Machine-learning estimates, not calculations

[ML-predicted r²SCAN+rVV10] B3 AlSb (110)/rhombohedral ZnSnF6 (11-20) junction: work of separation = 1.1 J/m²